ML estimates (not calculations):

We ran ML-r2SCAN on the (150) face of AlSi5Ti3 [Cmcm, no. 63] and found that its WF is 4.4 eV.

When the (40-3) face of F6Te [C2/m, no. 12] is calculated with ML-r²SCAN+rVV10, the surface energy σ is 0.1 J m⁻².

We ran ML-r2SCAN on a Vac_{Co}[0] center in Co3Ni [Pm-3m, no. 221] (Co-rich) and found that its E_f is 1.8 eV.

When the (121) surface of SbAsTe3 [Pnma] (from the bulk band edges) is calculated with ML-r²SCAN+rVV10, the E_vac − E_VBM is 4.9 eV.

When As4Cu6S9 [Ama2, no. 40] (at 300 K) is calculated with ML-r²SCAN+rVV10, the κ_lat without phonon-isotope scattering is 2.5 W/(m·K).

We ran ML-r2SCAN on the (0001) face of Rh4Ru [R-3m, no. 166] and found that its WF is 5.1 eV.

When ordered Co2Ge0.5Si0.5 [P21/m, no. 11] is calculated with ML-r2SCAN, the modulus of rigidity is 81 GPa.

We ran ML-PBEsol on As3SeTi2 [P4mm, no. 99] and found that its estimated bandgap is 0.0 eV.